ML-r2SCAN meta-GGA predicts that RbC2O2 (C2/m) (remark: without LO-TO splitting) has a maximum zone-center phonon frequency (no LO-TO splitting) of 1831 cm-1.
ML-r2SCAN+U predicts that Pa9Nb6V2Ag4P3O48 (P21) (remark: without LO-TO splitting) has a maximum zone-center phonon frequency (no LO-TO splitting) of 1039 cm-1.
ML-HSEsol gives Rb2Sn4TeZn8 (I4/m) (remark: without LO-TO splitting) a maximum zone-center phonon frequency (no LO-TO splitting) of 227 cm-1.
ML-r2SCAN meta-GGA gives Ti3Ge7 (Im-3m) (remark: without LO-TO splitting) a maximum zone-center phonon frequency (no LO-TO splitting) of 266 cm-1.
ML-r2SCAN meta-GGA gives Ti3Mn5Cu3Ni2Te24 (Cm) (remark: without LO-TO splitting) a maximum zone-center phonon frequency (no LO-TO splitting) of 255 cm-1.
ML-r2SCANh predicts that Na2Ti5Mo3O20 (Pnc2) (remark: without LO-TO splitting) has a maximum zone-center phonon frequency (no LO-TO splitting) of 1001 cm-1.
ML-r2SCANh gives Sr2Mg3VSn3O12 (P21) (remark: without LO-TO splitting) a maximum zone-center phonon frequency (no LO-TO splitting) of 702 cm-1.
ML-r2SCAN meta-GGA predicts that W4B4Se11S (P-3m1) (remark: without LO-TO splitting) has a maximum zone-center phonon frequency (no LO-TO splitting) of 788 cm-1.
ML-r2SCAN+U gives BaLa2MnO5 (I4/mcm) (remark: without LO-TO splitting) a maximum zone-center phonon frequency (no LO-TO splitting) of 626 cm-1.
ML-r2SCAN meta-GGA gives Rb2Zn(CoSe2)4 (P-1) (remark: without LO-TO splitting) a maximum zone-center phonon frequency (no LO-TO splitting) of 302 cm-1.
ML-r2SCAN+rVV10 predicts that Bi3AlSe6 (C2/m) (remark: without LO-TO splitting) has a maximum zone-center phonon frequency (no LO-TO splitting) of 319 cm-1.
ML-r2SCAN meta-GGA gives Co7Sc(BO3)6 (R-3) (remark: without LO-TO splitting) a maximum zone-center phonon frequency (no LO-TO splitting) of 1326 cm-1.